Output of a DFT surrogate (not first-principles results).

Compound	Functional	Remark	Electron injection barrier [eV]
Fd-3m Bi2Ru2O7(111) on P63/mmc BN(0001)	ML-r²SCAN+rVV10 with HSE06 band edges	this method failed a lab check	2.55
Fm-3m Ir(111) on Fd-3m Ca2Nb2O7(110)	ML-r²SCAN+rVV10 with HSE06 band edges	this method failed a lab check	1.28